A fitted model's guesses for known or invented materials (not first-principles results)

With ML-r2SCAN+rVV10, we obtain for AlGeTe3 [P-31m, No. 162] a mean lattice thermal conductivity with one isotope of each element at 300 K by the Boltzmann equation in r2SCAN of 4 W/(m K).

With ML-r2SCAN, we obtain for NaY3SiS7 [P63, No. 173] a mean lattice thermal conductivity with one isotope of each element at 300 K by the Boltzmann equation in r2SCAN of 2.0 W/(m K).

With ML-r2SCAN+rVV10, we obtain for AgAlS2 [Pna21, No. 33] a mean lattice thermal conductivity with one isotope of each element at 300 K by the Boltzmann equation in r2SCAN of 1.0 W/(m K).

With ML-r2SCAN+rVV10, we obtain for ZnPCl [P63/mmc, No. 194] (calculated at 300 K) an isotopically pure lattice thermal conductivity of 6 W/(m K).

With ML-r2SCAN, we obtain for Ce3Hf7ZrGe14O50 [C2/c, No. 15] (calculated at 300 K) an isotopically pure lattice thermal conductivity of 4 W/(m K).

With ML-r2SCAN, we obtain for MgPtS3 [C2/m, No. 12] a mean lattice thermal conductivity with one isotope of each element at 300 K by the Boltzmann equation in r2SCAN of 13 W/(m K).

With ML-r2SCAN, we obtain for Cs2KNaTe2 [P1, No. 1] (calculated at 300 K) an isotopically pure lattice thermal conductivity of 0.5 W/(m K).

Calculations on NdFeTeO6 [P-31c, No. 163] with ML-r2SCAN yield a mean lattice thermal conductivity with one isotope of each element at 300 K by the Boltzmann equation in r2SCAN of 7 W/(m K).